Output of a DFT surrogate for possibly hypothetical materials (not simulated directly)

## La8Bi5Te (space group I-4), (100) surface
ML-DFT (r2SCAN) results
workfunction: 3.00 eV

## V(110) on Ta2O5(100) (B-type pentoxide structure)
ML-r2SCAN+rVV10 with HSE06 band edges results
φBn: 0.82 eV

## SrIn6Ni3Ru2 (space group C2/m)
ML-DFT (r2SCAN) results
Drude plasma energy ħΩ_p: 2.99 eV

## hexagonal Nb2MgAl3 (21-30) (space group P63/mmc, hexagonal)
ML-DFT (r2SCAN) results
workfunction: 4.03 eV

## Fm-3m SrSe(100) on P-4m2 HgCdTe2(100) [zincblende (110)]
ML-r2SCAN+rVV10 results
remark: this method failed a lab check
work of separation: 0.36 J m-2

## Y0.9Ge0.1O1.55/Si
ML-r2SCAN with hybrid band edges results
remark: a learned potential made the glass; this method failed a lab check
conduction-edge offset (barrier for electrons): 1.64 eV

## PdPTe (space group P213), (100) surface
ML-RPBE results
workfunction: 4.66 eV

## BeSr/ZrO2 gate stack
ML-DFT (r2SCAN) results
remark: a learned potential made the glass; this method failed a lab check
eWF: 3.54 eV

## tetragonal SrBiMn2S6 (space group I4mm, tetragonal)
ML-DFT (r2SCAN) results
predicted bandgap: 0.00 eV

## rhombohedral Tb4SiGePt3Rh3 (11-23) (space group R3m, rhombohedral)
an ML model of the study of adsorption in HSE06 (starting from r2SCAN's structures) results
DFT-HSE06 adsorption energy of atomic oxygen: -1.44 eV

## monoclinic Ca5N3 (13-1) (space group C2/c, monoclinic)
ML-RPBE results
RPBE-calculated oxygen adsorption energy ΔE_O*: -1.71 eV

## trigonal HfPd3Al2 (0001) (space group P-3m1, trigonal)
ML-RPBE results
adsorption energy of CH3 calculated with the RPBE functional: 0.70 eV